Surrogate-model predictions

compound  case  method  remark  ε(+2/+1) − E_V [eV]
rutile GeO2  Ga-on-Ge substitution as a nearest neighbour of interstitial Co  ML-HSE06  shallow levels aren't counted  0.97